Estimated by a model fitted to DFT

Formula & Space group & System & Theory & Result \\
\hline
TiO2 & I41/amd & Cl on interstitial sites in charge state +3, anatase & estimated r2SCAN & migration barrier 1.44 eV \\
GaAs & F-43m & Fe_Ga–V_Ga complex with charge -5, zinc-blende & surrogate r2SCAN & migration energy 1.9 eV \\
SiC & P63mc & Cr migration by the vacancy mechanism, 4H, on Si's site, paired with a vacancy of Si, charge +3 & surrogate r2SCAN & activation energy for migration 5.41 eV \\
ZrO2 & P42/nmc & Ni atom at an interstitial site in the +2 charge state, tetragonal & surrogate r2SCAN & migration barrier 2.31 eV \\
TaN & - & Ca substituting Ta and migrating via a Ta vacancy, WC-type & ML-r2SCAN & migration barrier 3.77 eV \\
BAs & F-43m & interstitially diffusing Cr carrying total charge 0, zinc-blende & estimated HSE06 & migration barrier 2.23 eV \\
ZnSe & - & C_i carrying total charge 0, zinc-blende & ML-estimated r2SCAN & long-range migration barrier 1.01 eV \\
Al2O3 & C2/m & diffusing Te interstitials in charge state +2, θ-phase & ML-r2SCAN & diffusion barrier 0.99 eV \\
GaP & - & interstitial N carrying total charge 0, zinc-blende & ML-predicted HSE06 & diffusion barrier 1.43 eV \\
carbon & Fd-3m & migration of the vanadium interstitial, diamond-cubic, charge state +2 & surrogate DFT-HSE06 & migration barrier 2.29 eV \\
zinc-blende ZnTe & - & interstitial Pt atoms with charge +2 & ML-predicted HSE06 & rate-limiting migration barrier 0.84 eV \\
SnO2 & - & Bi interstitial, q = +1, rutile & surrogate r2SCAN & long-range migration barrier 0.97 eV \\
HfO2 & P21/c & As_O–V_O pair in the -1 charge state, monoclinic & estimated r2SCAN & diffusion barrier 3.23 eV \\
CdTe & - & Si interstitial, q = +4, zinc-blende & ML-estimated r2SCAN & diffusion barrier 1.4 eV \\
Ge & Fd-3m & Te_Ge bound to a nearest-neighbour Ge vacancy with charge +2, diamond-cubic & ML-r2SCAN & migration barrier 1.26 eV \\
YOF & R-3m & Pt(i) carrying total charge 0, rhombohedral & ML-estimated r2SCAN & migration barrier 1.43 eV \\